Provenance: each value below was estimated by a machine-learned model emulating the named method, and none was calculated or measured. Some random noise has been added.

[ML-predicted HSE06] The interstitial trapping energy for the N interstitial trapped by a vacancy decorated with four Ga on adjacent substitutional sites in diamond-cubic Ge (Fd-3m) (remark: all defects neutral) is about 5.2 eV.
[ML-predicted HSE06] The binding energy (positive if they attract) (between neutral defects) for the Sn-W pair (Sn_Ge–W_Ge) in zincblende SiGe (alloy with ordered site occupancy) is 0.3 eV.
With exchange and correlation described by ML-predicted r²SCAN, the relaxed work of adhesion for X1 oxyorthosilicate-type La2SiO5(-101) coated with V(110), with 1.2e15 B atoms per square centimetre at the boundary (remark: not checked against measurements) is 0.95 J/m².
The ML-predicted HSE06 Eb (neutral pair from neutral constituents, positive means attraction) for gold replacing calcium paired with hydrogen replacing fluorine in fluorite CaF₂ is 2.49 eV.
We consider the Cu-Ni pair (Cu(i)–Ni(i)) in zincblende ZnS, for which the ML-predicted HSE06 pairing energy (positive if bound) for neutral defects is about 0.92 eV.
The ML-predicted HSE06 result for the trap binding energy (last interstitial only, all species neutral, positive if trapped) of a vacancy decorated with one In on adjacent substitutional sites in Si (elemental silicon) after capturing a single Na interstitial is 1.6 eV.
The ML-predicted r²SCAN prediction for the interfacial dopant segregation energy of Be occupying one Si site at the interface that Si(100) forms with TaB2 (AlB2 type) (remark: an idealized interface) is -1.1 eV.
Estimated E_bind (neutral defects, > 0 is attractive) for a vacancy of O next to Ca on N's site in Si2N2O (Cmc21) (ML-predicted HSE06): 3.2 eV.
We consider a single Sc interstitial at the interface of Ge(111) with an overlayer of La (remark: an idealized interface), for which the ML-predicted r²SCAN energy of segregation (dopant at the optimal interface site minus dopant in the semiconductor) is -3.50 eV.
Property: total binding energy (neutral cluster relative to all its separate neutral parts, positive if bound); system: a cluster of three In and one Ga substituted next to a vacancy in diamond cubic silicon (Fd$\bar{3}$m, cubic); ML-predicted HSE06 value: about 6.58 eV.
ML-predicted HSE06 | a Bi substitutional on O paired with a S substitutional on O in rutile titanium(IV) oxide | E_bind for neutral defects (positive if bound) | about 2.0 eV
[ML-predicted r²SCAN] The interfacial dopant segregation energy for B at an interstitial site at the plane of contact between TaB and SiGe(110) (remark: an idealized interface) is -3.32 eV.
